Estimates, from a fitted model

For each compound: ML-estimated melting point [K]; ML-estimated formation enthalpy [eV/atom]
Ir0.03Mg0.97 | 870 -0.03
IrMn₂ | 1900 -0.26
Rb₃TmTc₂O₁₀ | 1200 -2.18
Au₀.₇Ho₀.₃Ag | 1300 -0.36
K₅Tc₃S₂₈In₁₀ | 1100 -0.83
LiCaGaN2 | 1600 -0.87
Na3Bi2 | 780 -0.42
Fm3̄m LiH₆Ni₂ | 830 -0.13
LuBr₃ | 1200 -2.12
PtTi2 | 1900 -0.71
Na₂Lu₂ZnGeS₇ | 1300 -1.50
Te₀.₅₃Se₀.₄₇ | 620 -0.02
Sr₃Zn₁₅SiW₂ | 1200 -0.18
YF2 | 1500 -3.74
Ho₂TeO₄ | 1800 -2.98
BaTeCl₂F₈ | 460 -2.28
TaI5 | 660 -0.47
Amm2 LuCoN₂ | 1900 -0.99
Sc₂Se₃ | 1800 -1.91
FO | 110 -0.08
GdSn5 | 870 -0.37
K₂NiSi₅O₁₂ | 1500 -2.84
F₈Fe₂Na₂Sr | 1100 -3.01
RbOCl | 510 -1.24